These calculated values have been blurred a little, so none is exact

crystal & symmetry & system & theory & remark & result \\
\hline
polar orthorhombic HfO2 & - & La_Hf substitutional defect adjacent to the Y_Hf substitutional defect & approximate HSE06 & the host may rearrange around La_Hf–Y_Hf(+2); the host may rearrange around La_Hf–Y_Hf(+1) & +2/+1 charge-state transition energy above the VBM 0.62 eV \\
β-Si3N4 & P63/m & C atom occupying a Si site next to a P_Si substitution & approximate HSE06 & - & binding energy (positive if they attract) (C_Si(-1) + P_Si(+1) → C_Si–P_Si(0)) 1.73 eV \\
theta-Al2O3 & C2/m & substitutional Mg on the Al sublattice beside F substituting for O & approximate HSE06 & - & binding energy (positive if they attract) (Fermi level at the valence band's top) 0.49 eV \\
diamond & - & nearest-neighbor pair of Be on the C site and As replacing a C atom & approximate HSE06 & - & E(+1/0) − E_VBM 1.57 eV \\
diamond cubic Si & - & nearest-neighbor pair of a Si_i interstitial and antimony in place of one silicon atom & approximate HSE06 & the host may rearrange around Sb_Si–Si_i(-1) & binding energy of the -1 complex 0.22 eV \\
4H-carborundum & - & phosphorus-on-silicon substitution complexed with a vanadium-on-silicon substitution & approximate DFT-HSE06 & - & binding energy (neutral defects, > 0 is attractive) 1.63 eV \\
β-Ga2O3 & C2/m & S at a site normally held by O next to a single Al atom replacing Ga & approximate HSE06 & - & binding energy (positive if they attract) (Al_Ga(0) + S_O(0) → Al_Ga–S_O(0)) -0.33 eV \\
wurtzite GaN & - & O_N-S_N complex & approximate HSE06 & - & transition level for +2/0 relative to the VBM 2.84 eV \\
InGaZnO4 & P2/m & nearest-neighbor pair of a missing Ga atom and Sn at an In site, an ordered alloy & approximate HSE06 & Sn_In–v_Ga(+3) can rearrange into a lower defect; the host may rearrange around Sn_In–v_Ga(+3); the host may rearrange around v_Ga(0); v_Ga can rearrange into a lower defect & binding energy (positive if they attract) (Fermi level at the valence band's top) 0.76 eV \\
BN & F-43m & nearest-neighbour configuration of a single C atom replacing B and substitutional C on the B site & approximate HSE06 & - & pair binding energy at total charge +2 -0.91 eV \\
2H-MoS2 & P63/mmc & interstitial H beside P in place of one S atom & approximate HSE06 & - & pair binding energy (P_S(-1) + H_i(+1) → P_S–H_i(0)) 1.52 eV \\
bixbyite In2O3 & - & C_O-F_O pair & approximate HSE06 & - & binding energy when E_F lies at the conduction band's bottom -0.09 eV \\
wurtzite AlN & P63mc & nearest-neighbor pair of Ti on the Al site and a S_N substitution & approximate HSE06 & - & transition level below conduction band (+2/+1) 3.31 eV \\
α-quartz SiO2 & - & Zr_Si-H_i pair & approximate HSE06 & - & pair binding energy at total charge +1 0.51 eV \\
zinc-blende GaSb & - & Si_Sb-Te_Sb complex & approximate HSE06 & - & neutral binding energy 0.52 eV \\
rutile GeO2 & - & nearest-neighbor pair of substitutional Al on the Ge sublattice and Al in place of one Ge atom & approximate HSE06 & - & binding energy (positive if they attract) (Fermi level at mid-gap) 0.04 eV \\
alpha-Ge & - & Ga substituting for Ge next to the N-on-Ge substitution & approximate HSE06 & - & complex binding energy, Ga_Ge(-1) + N_Ge(0) → Ga_Ge–N_Ge(-1) 0.73 eV \\
MgO & Fm-3m & La atom at an interstitial site, q = +3, rock-salt & approximate r2SCAN & In r2SCAN a form with the displaced host atom further from the guest, or the host further rearranged, lies up to 0.9 eV below the lowest compact form; The r2SCAN search in 128 sites also met a path whose top is at only about 2.7 eV & migration barrier (in all three dimensions) 4.72 eV \\
hafnon, HfSiO4 & - & complex of the H interstitial and the Si_Hf substitutional defect at nearest-neighbour separation & approximate HSE06 & - & charge-conserving binding energy for Si_Hf(0) + H_i(-1) → Si_Hf–H_i(-1) 2.45 eV \\
HfZrO4 & Pc & La on Hf's site next to interstitial H, an ordered alloy & approximate HSE06 & - & binding energy (positive if they attract) (La_Hf(0) + H_i(+1) → La_Hf–H_i(+1)) 0.23 eV \\